| compound | space group | theory | remark | result |
|---|---|---|---|---|
| amorphous SiO2/HfO2 stack with an oxide layer whose cations are 75% germanium and 25% gallium | - | ML-r²SCAN | a learned potential made the glass; this method failed a lab check; the HfO2 is largely crystalline | threshold-voltage change (ΔVTH) -0.006 V |
| AgTaTeO6 | P-31c | ML-r2SCAN+U | - | G 23.8 GPa |